Output of a DFT surrogate for known or invented materials (not simulated directly).

Calculations on the point defect Mg_{Cu} in BiCuW2O8 (bismuth copper tungsten oxide) (space group P-1) with ML-HSE06 hybrid DFT (remark: further charges may be stable) yield a transition level above valence band (+1/0) of 1.79 eV. Calculations on Se on Pb's site in Hg2Pb3Se5 (space group R-3c) with ML-HSE06 hybrid DFT (remark: further charges may be stable) yield a transition level above valence band (+1/0) of 0.27 eV.